* monoclinic KBOF2 [Cm], for T = 300 K: ML-r2SCAN+U lattice thermal conductivity κl in the absence of isotopic disorder 1.2 W/m·K
* Mo solute in hcp Co at 700 K: ML-r²SCAN Gibbs energy of GB segregation -0.2 eV
* In0.875Ga0.125As/In0.6875Al0.3125P on ZnS0.375Te0.625(110): ML-HSE06+SOC (remark: this method failed a lab check) band offset CBM(In0.6875Al0.3125P) − CBM(In0.875Ga0.125As) 0.8 eV
* amorphous AlSiLaOxNy (Al:Si:La = 37:34:29, O:N = 92:8): ML-r²SCAN (remark: a learned potential made the glass) predicted E_gap (incl. tail states) 3.7 eV
* rhombohedral La2MgGeO6 [R-3], Li substitutional on Mg (Li_Mg): ML-HSE06 (remark: further charges may be stable) charge-state transition level (0/-) referenced to the VBM 0.5 eV
* B in Pd at 650 K: ML-r²SCAN Gibbs energy of GB segregation -0.3 eV
* amorphous Ta0.9Al0.1O2.4 on 4H-SiC: ML-r2SCAN with hybrid band edges (remark: a learned potential made the glass; this method failed a lab check) conduction band offset (Ta0.9Al0.1O2.4 relative to 4H-SiC) 0.3 eV
* Sn0.125Si0.875/Ge0.0625Si0.9375 interface on Ge(001): ML-HSE06+SOC (remark: this method failed a lab check) band offset CBM(Si0.9375Ge0.0625) − CBM(Si0.875Sn0.125) -0.2 eV
* Hg3ZnS4 [I-42m], Zn on Hg's site, in the growth that favours it most: ML-r2SCAN with HSE06 band edges (remark: further charges may be stable) defect formation energy at mid-gap 0.0 eV
* largely disordered Sc3Pt on amorphous HfO2: ML-r²SCAN (remark: a learned potential made the glass; this method failed a lab check) effective workfunction Φ_eff 3.4 eV
* Li2Tl2In4TeS7 [Pnma]: ML-r²SCAN me* 0.5 m_e
* triclinic Rb4Be4GaO7 [P-1]: ML-HSE06 predicted energy gap 3.2 eV
* 2L-MnSb2Se4: ML-r2SCAN+rVV10 (remark: this method failed a lab check) separation energy per unit area 0.31 J m-2
* a-SiO2/a-HfO2 (oxide layer: 50% Be + 50% Ba): ML-r²SCAN (remark: a learned potential made the glass; this method failed a lab check; the HfO2 is largely crystalline) Vt shift -0.82 V
* NiNb2O6 [P42/n], O vacancy: ML-HSE06 (remark: further charges may be stable) charge-state transition level (+/0) referenced to the VBM 3.5 eV
* orthorhombic NbPtAl [Cmcm]: ML-r²SCAN formation energy per atom -0.8 eV/atom
* monoclinic BaSnAs2 [C2/c], Sn–Ba exchange defect, charge: 0: ML-r2SCAN+rVV10 energy cost of swapping two nearby atoms 2.1 eV
* amorphous Hf62Ti19Zr12Ge7 oxide: ML-r²SCAN (remark: a learned potential made the glass) total dielectric constant (electronic + ionic) 20
* In0.6875Ga0.3125As0.3125P0.6875/ZnSe0.625S0.375 interface on GaP(001): ML-HSE06+SOC (remark: this method failed a lab check) band offset CBM(ZnS0.375Se0.625) − CBM(In0.6875Ga0.3125As0.3125P0.6875) 0.4 eV
* amorphous Se0.6Ge0.2Sb0.2: ML-r2SCAN with HSE06's shift (remark: a learned potential made the glass; this method failed a lab check) predicted Tauc band gap 1.4 eV
* Ga0.125Al0.875Sb/Mg0.0625Zn0.9375Te interface on In0.25Ga0.75Sb(001): ML-HSE06+SOC (remark: this method failed a lab check) band offset VBM(Al0.875Ga0.125Sb) − VBM(Zn0.9375Mg0.0625Te) 0.4 eV
* PdTe2(0001)/Be2C(111) interface: ML-r2SCAN+rVV10 with HSE06 band edges (remark: this method failed a lab check) Schottky barrier height for electrons 1.7 eV
* monoclinic LiCuBeAl2S5 [P21]: ML-r2SCAN+rVV10 bulk modulus B0 74 GPa
* cubic Y11Co4 [Fm-3m], (100) facet: ML-r²SCAN surface energy 1.1 J m-2